Machine-learning estimates, not calculations

compound; space group; system; method; migration barrier [eV]
cubic GaAs; F-43m, #216; migration of the Al interstitial, zinc-blende, q = -1; ML-DFT-r2SCAN; 1.14
tetragonal TiSrO3; I4/mcm, #140; migration of the Te interstitial, tetragonal, q = +2; ML-predicted DFT-r2SCAN; 1.25
hexagonal BeO; P6_3mc, #186; diffusion of the Ta_Be-v_Be complex, wurtzite, q = +1; estimated DFT-r2SCAN; 3.22
orthorhombic HfO2; Pca2_1, #29; migration of the Cr interstitial, polar orthorhombic, q = +6; ML-estimated DFT-HSE06; 2.45
hexagonal Si3N4; P6_3/m, #176; migration of the C interstitial, β-phase, q = 0; surrogate DFT-HSE06; 1.2
cubic AlAs; F-43m, #216; migration of the Sb interstitial, zinc-blende, q = -1; ML-predicted DFT-r2SCAN; 1.02
trigonal GeO2; P3_121, #152; migration of the Ag interstitial, α-quartz, q = +2; surrogate DFT-r2SCAN; 0.28
rhombohedral AlLaO3; R-3c, #167; migration of the Ag interstitial, rhombohedral, q = 0; ML-DFT-r2SCAN; 1.08
cubic ZnSe; F-43m, #216; migration of the Ge interstitial, zinc-blende, q = 0; estimated DFT-HSE06; 0.64
cubic ZnTe; F-43m, #216; migration of the P interstitial, zinc-blende, q = +1; surrogate DFT-r2SCAN; 0.6
In2O3; Ia-3; W migration by the interstitial mechanism, bixbyite, charge +3; estimated DFT-HSE06; 1.7
AlN; P63mc; Y migration by the interstitial mechanism, wurtzite, charge +3; ML-DFT-HSE06; 1.68
cubic ZnS; F-43m, #216; migration of the Si interstitial, zinc-blende, q = 0; ML-DFT-r2SCAN; 0.78
tantalum nitride (TaN); P-6m2; vacancy-assisted diffusion of substitutional Au on N sites, WC-type; ML-DFT-r2SCAN; 4.95
Ga2O3; C2/m; Cd migration by the vacancy mechanism, β-phase, on Ga's site, paired with a vacancy of Ga, charge -4; surrogate DFT-HSE06; 2.09
cubic Ge; Fd-3m, #227; diffusion of the Hf_Ge-v_Ge complex, diamond-cubic, q = +1; estimated DFT-r2SCAN; 1.83